Predictions of a model fitted to DFT for possibly hypothetical materials (not simulated directly).

ML-r2SCAN+rVV10 run on Ba1 O8 Sr3 in Cmmm finished: hole mass = 2.46 m_e
ML-DFT (r2SCAN) run on (10-17)-oriented La2 Sb1 Te1 surface in R-3m finished: work function = 3.12 eV
an ML model of a learned potential run on melt-quenched amorphous Si0.66Al0.32Ti0.02O1.84 finished: density = 2.33 g/cm³
ML-r2SCAN+rVV10 with HSE06 band edges run on film of Cu(111) on In2O3(110) (remark: this method failed a lab check) finished: electron barrier = -0.07 eV
ML-DFT (r2SCAN) run on Y3Al16Ga17As36 in P-4m2, (001) surface finished: ionization energy = 5.11 eV
ML-DFT (r2SCAN) run on (10-1)-oriented B13 Be2 Mg5 surface in Pm finished: surface energy = 1.78 J/m²
ML-DFT (r2SCAN) run on BeLaSnTaO6 in F-43m, (211) surface finished: ionization energy = 5.31 eV
ML-DFT (r2SCAN) run on Al1 Ge2 Li1 P4 in I-4, neutral Li vacancy defect (Vac_Li), Li-rich finished: formation energy = 2.83 eV
ML-DFT (r2SCAN) run on (001)-oriented Ca3 N6 U1 Zr2 surface in C2/m finished: surface energy = 1.28 J/m²
ML-DFT (r2SCAN) run on As2 Ge1 Se5 in P1 finished: mean lattice thermal conductivity with one isotope of each element at 300 K by the Boltzmann equation in r2SCAN = 0.81 W/(m K)
ML-r2SCAN+rVV10 with HSE06 band edges run on Fm-3m BaSe(100) on P-3m1 La2O2Se(0001) finished: valence offset (film less substrate) = -0.04 eV
ML-r2SCAN+rVV10 with HSE06 band edges run on P63/mmc Pt2B(0001) on R-3m Sr3P2O8(01-15) (remark: this method failed a lab check) finished: electron barrier = 3.71 eV
ML-hybrid DFT (HSE06) run on Na2 Sb2 Se6 Zr1 in C2/m finished: estimated band gap = 1.44 eV
ML-DFT (r2SCAN) run on melt-quenched amorphous La0.68Hf0.21Al0.11O1.6 (remark: a learned potential made the glass) finished: static dielectric constant = 23.2
ML-DFT (r2SCAN) run on Ga1 La2 P1 Pt2 in P-6m2 finished: formation energy = -1.32 eV per atom
ML-DFT (r2SCAN) run on Ga3Hf on amorphous Al2O3 (remark: a learned potential made the glass; this method failed a lab check) finished: effective work function = 4.02 eV